Estimates for ideal, clean interfaces

| crystal | theory | remark | result |
|---|---|---|---|
| NbSi2(10-10) with a NbAu2(10-11) overlayer | ML-estimated r2SCAN+rVV10 | - | work per unit area to separate the interface into two free surfaces 3.2 J m⁻² |
| MgAl2O4(100) with a tetragonal ZrO2(001) overlayer | ML-estimated r2SCAN+rVV10 | - | work per unit area to separate the interface into two free surfaces 3.1 J m⁻² |
| P41212 MgAs4(101) on Cmcm KCuO2(010) | ML-estimated r2SCAN+rVV10 | - | work per unit area to separate the interface into two free surfaces 0.8 J m⁻² |
| ZrS2(0001) with a Mo(111) overlayer | ML-estimated r2SCAN+rVV10 | this method failed a lab check: work of separation | work per unit area to separate the interface into two free surfaces 2 J m⁻² |
| Ce(001) in contact with AlPO4(10−12) | ML-estimated r2SCAN+rVV10 | this method failed a lab check: a work of adhesion's change between two substrates | reversible work per unit area to separate the interface into two free surfaces 1.6 J m⁻² |
| YFeO3(110) with a Hf2Ge(112) overlayer | ML-estimated r2SCAN+rVV10 | this method failed a lab check: work of separation | work per unit area to separate the interface into two free surfaces 3.2 J m⁻² |
| Ce(001) on TiAl-ended Ti3AlC(001) (antiperovskite structure) | ML-estimated r2SCAN+rVV10 | this method has passed no lab check, and failed one on pairs that react | reversible work per unit area to separate the interface into two free surfaces 2.4 J m⁻² |
| Pm-3m Sc3InN(110) on C2 Ni5Ge3(100) | ML-estimated r2SCAN+rVV10 | - | work per unit area to separate the interface into two free surfaces 3.1 J m⁻² |
| Rb2TeCl6(100) with a SrCO3(101) overlayer | ML-estimated r2SCAN+rVV10 | - | work per unit area to separate the interface into two free surfaces 0.3 J m⁻² |
| LaMg(100) with a CuAl(001) overlayer | ML-estimated r2SCAN+rVV10 | - | work per unit area to separate the interface into two free surfaces 2.7 J m⁻² |
| Pm-3m LaCd(100) on P63/mmc Re(10-10) | ML-estimated r2SCAN+rVV10 | - | work per unit area to separate the interface into two free surfaces 3.2 J m⁻² |
| Pm-3m HoHg(100) on Ibam SiSe2(110) | ML-estimated r2SCAN+rVV10 | this method failed a lab check: work of separation | work per unit area to separate the interface into two free surfaces 2.4 J m⁻² |
| Ce(111) in contact with GaPO4(01−12) | ML-estimated r2SCAN+rVV10 | this method failed a lab check: a work of adhesion's change between two substrates | reversible work per unit area to separate the interface into two free surfaces 2.3 J m⁻² |
| ZrTe(10-11) with a Ni2B(110) overlayer | ML-estimated r2SCAN+rVV10 | - | work per unit area to separate the interface into two free surfaces 3.5 J m⁻² |
| Fm-3m HfB12(110) on R-3c NdAlO3(10-14) | ML-estimated r2SCAN+rVV10 | this method failed a lab check: work of separation | work per unit area to separate the interface into two free surfaces 2.7 J m⁻² |
| KI(110) with a CsF(100) overlayer | ML-estimated r2SCAN+rVV10 | - | work per unit area to separate the interface into two free surfaces 0.2 J m⁻² |
| P2/c Lu2WO6(001) on Ia-3 Y2O3(110) | ML-estimated r2SCAN+rVV10 | - | work per unit area to separate the interface into two free surfaces 2.4 J m⁻² |
| ZrGe2(021) with a NiSi2(110) overlayer | ML-estimated r2SCAN+rVV10 | - | work per unit area to separate the interface into two free surfaces 1.9 J m⁻² |
| ScAuSn(100) with a Na3Sb(0001) overlayer | ML-estimated r2SCAN+rVV10 | - | work per unit area to separate the interface into two free surfaces 1 J m⁻² |
| LiTl(111) with a SmRh(110) overlayer | ML-estimated r2SCAN+rVV10 | - | work per unit area to separate the interface into two free surfaces 1.7 J m⁻² |
| CuZn(110) on MoN-ended MoN(11−20) (δ-MoN structure) | ML-estimated r2SCAN+rVV10 | this method has passed no lab check, and failed one on pairs that react | reversible work per unit area to separate the interface into two free surfaces 2.6 J m⁻² |
| Ir(110) with a PdTe(0001) overlayer | ML-estimated r2SCAN+rVV10 | - | work per unit area to separate the interface into two free surfaces 3.5 J m⁻² |
| BaMg2P2(0001) with a Bi2Te2Se(0001) overlayer | ML-estimated r2SCAN+rVV10 | - | work per unit area to separate the interface into two free surfaces 0.5 J m⁻² |
| YNi2(111) with a V3B4(110) overlayer | ML-estimated r2SCAN+rVV10 | - | work per unit area to separate the interface into two free surfaces 3.8 J m⁻² |
| RbErS2(10-14) with a La2O2Te(103) overlayer | ML-estimated r2SCAN+rVV10 | - | work per unit area to separate the interface into two free surfaces 1 J m⁻² |
| NiAl(110) on SrSnO3(001) (orthorhombic perovskite structure) | ML-estimated r2SCAN+rVV10 | this method failed a lab check: a work of adhesion's change between two substrates | reversible work per unit area to separate the interface into two free surfaces 2.1 J m⁻² |
| Nb3Si(100) with an YRh2(100) overlayer | ML-estimated r2SCAN+rVV10 | - | work per unit area to separate the interface into two free surfaces 4 J m⁻² |
| I4/mcm Cr5B3(001) on Pm-3m YbIn(100) | ML-estimated r2SCAN+rVV10 | - | work per unit area to separate the interface into two free surfaces 3.6 J m⁻² |
| Mo3Al2C(100) with a Cu(100) overlayer | ML-estimated r2SCAN+rVV10 | - | work per unit area to separate the interface into two free surfaces 3.7 J m⁻² |
| Pm-3m LaPb3(111) on P63/mmc Lu(10-11) | ML-estimated r2SCAN+rVV10 | - | work per unit area to separate the interface into two free surfaces 2.2 J m⁻² |
| TiS2(0001) with a Na2Te(111) overlayer | ML-estimated r2SCAN+rVV10 | - | work per unit area to separate the interface into two free surfaces 0.4 J m⁻² |
| Ni(111) in contact with BaO-terminated BaZrO3(001) | ML-estimated r2SCAN+rVV10 | this method failed a lab check: a work of adhesion's change between two substrates | reversible work per unit area to separate the interface into two free surfaces 1 J m⁻² |